Estimates from a network trained on simulations for known or invented materials

ML-r2SCAN meta-GGA predicts that WIrNiCuFe [Pmm2] has a Drude plasma energy ħΩ_p of 3.65 eV.
ML-r2SCAN meta-GGA gives melt-quenched amorphous Si₇₆As₂₄ (remark: a learned potential made the glass) a low-frequency dielectric constant of 13.7.
ML-r²SCAN+rVV10 predicts that Zr₇HfO₁₆ [P1] has a B_0 of 210 GPa.
ML-r2SCAN meta-GGA gives VCr4As3S [C2/m] a B_0 of 82 GPa.
ML-r2SCAN meta-GGA predicts that a neutral O vacancy in MgTa2O4 [Pbcm] (O-rich) has a defect formation enthalpy ΔH_f of 5.84 eV.
ML-r2SCAN meta-GGA predicts that a film of BiCu on Al₂O₃ (remark: a learned potential made the glass) has an unrelaxed W_sep of 0.17 J/m2.
ML-r2SCAN meta-GGA predicts that PtSrF₄ [I4/mcm] (T/K = 300) has a κ_L (isotopically pure) of 4.9 W/m·K.
ML-r2SCAN meta-GGA predicts that TlPb2CsSe4 [C2/m] (remark: without LO-TO splitting) has a maximum zone-center phonon frequency (no LO-TO splitting) of 169 1/cm.
ML-r2SCAN meta-GGA gives Y2Ni3Ga [P63/mmc] a shear modulus of elasticity of 46.7 GPa.
ML-r2SCAN meta-GGA predicts that AgGa3 [R-3m] has a Drude plasma energy ħΩ_p of 8.53 eV.
ML-r²SCAN+rVV10 gives Si₆Ni₁₄SbAs₉ [Cc] (remark: without LO-TO splitting) a maximum zone-center phonon frequency (no LO-TO splitting) of 416 1/cm.
an ML model of the study of a defect (r²SCAN, against HSE06's band edges) gives phosphorus incorporated on the oxygen sublattice in HfO₂ (hafnium(IV) oxide) [P2₁/c] (remark: further charges may be stable) a defect formation energy (DFE) with E_F at the center of the band gap, under defect-favoring growth conditions of 3.78 eV.